Estimates, from a fitted model

# ML-estimated elastic constant C13 [GPa]; ML-estimated Young's modulus [GPa]; ML-estimated thermal conductivity [W/m·K]
Nb$_5$Mg$_3$ intermetallic is 71 116 19
tantalum chromium silicide Ta$_{0.07}$Cr$_{0.93}$Si$_2$ is 84 365 9
SnCO4 is 65 100 10
F$_2$ is 2.73 8.9 2.3
F$_8$Ni$_2$Pt is 49.0 83 3.3
HoSi₃Rh is 92 157 19
Sr$_8$Zn intermetallic is 11.4 14.8 14
C$_2$Mo is 171 562 90